Values estimated by a neural network (not calculations)

Formula, Symmetry, Case, Functional, Remark, Transition level above valence band (+1/0) [eV]
SiSr₂, Pnma, lanthanum substitutional on strontium (La_Sr), ML-HSE06, further charges may be stable, 0.80
La₂O₆PtZn, P2₁/c, manganese substitutional on oxygen (Mn_O), ML-DD-RSH-CAM, further charges may be stable, 2.19
CaZn3Se4, P-43m, interstitial Zn, ML-HSE06, further charges may be stable, 2.28
CuRb₂Se₄Ta, Fddd, magnesium substitutional on copper (Mg_Cu), ML-DD-RSH-CAM, further charges may be stable, 2.72
Ga₂S₆Sr₃, C2/c, gallium-on-sulfur antisite (Ga_S), ML-HSE06, further charges may be stable, 1.98
ordered Rb₀.₅Li₁.₅S, C2/m, sulfur vacancy (V_S), ML-r2SCAN with HSE06 band edges, further charges may be stable, 2.70
Al2BiP, I-42d, interstitial P, ML-HSE06, further charges may be stable, 0.57
LiInSeO, I-42d, O on In's site, ML-r2SCAN+rVV10 with HSE06 band edges, further charges may be stable, 0.79
BaF₄Mg, Cmc2₁, tellurium substitutional on fluorine (Te_F), ML-HSE06, further charges may be stable, 3.88
ordered MgTe₀.₅Se₀.₅, Cm, fluorine substitutional on tellurium (F_Te), ML-DD-RSH-CAM, further charges may be stable, 2.88
Al₂MgO₄, Fd-3m, native aluminum interstitial (Alᵢ), ML-HSE06, further charges may be stable, 7.28
AlNbO₈Sr₄, P2₁/c, praseodymium substitutional on strontium (Pr_Sr), ML-HSE06, further charges may be stable; 4f levels left out, 4.03
S₄SnZr, P2₁2₁2₁, zirconium vacancy (V_Zr), ML-r2SCAN with HSE06 band edges, further charges may be stable, 0.67
As₂Sr, Pc, selenium substitutional on arsenic (Se_As), ML-HSE06, further charges may be stable, 0.57
MgCuAs, Pnma, Mg on Cu's site, ML-HSE06, further charges may be stable, 0.30
BaF₆Sr₂, I4/mmm, rhodium substitutional on fluorine (Rh_F), ML-r2SCAN with HSE06 band edges, further charges may be stable, 3.86
dolomite-type C₂MgO₆Sr, -, oxygen vacancy (V_O), ML-DD-RSH-CAM, further charges may be stable, 4.70
Ca3Mo2O9, C2/c, interstitial Li, ML-r2SCAN with HSE06 band edges, further charges may be stable, 3.16
BaTaF7, Pa-3, Pm on Ba's site, ML-r2SCAN with HSE06 band edges, further charges may be stable; 4f levels left out, 6.70
MoO₃, Pnma, oxygen vacancy (V_O), ML-HSE06, further charges may be stable, 2.81
GeS2, P21/c, Co on Ge's site, ML-HSE06, further charges may be stable, 0.17
Li₄P₂S₆, P-3m1, fluorine substitutional on sulfur (F_S), ML-DD-RSH-CAM, further charges may be stable, 1.94
As₂KNbO₁₂V₂, P-1, native potassium interstitial (Kᵢ), ML-HSE06, further charges may be stable, 2.23
ordered Cd₀.₅Zn₀.₅GeAs₀.₅P₁.₅, P1, arsenic-on-phosphorus antisite (As_P), ML-HSE06, further charges may be stable, 0.01